Task: estimate the ML-r2SCAN result for BeNa2S4Sn in I-42m, No. 121.
Answer: m_dh* 2.1 m_e

Q: What does ML-r2SCAN + spin-orbit coupling give for F21Fe5Sc2 in C2/m, No. 12?
A: The conduction-band spin-splitting coefficient α is 0.000 eV Å.

Q: What does ML-r2SCAN with HSE06 band edges give for the Au3In/O-terminated diamond (110) interface (remark: this method failed a lab check)?
A: The p-type barrier height is 1.9 eV.

Q: What does ML-r2SCAN give for SrNi4As2 in R-3m?
A: The imaginary part of the interband dielectric function at 0.75 eV is 35.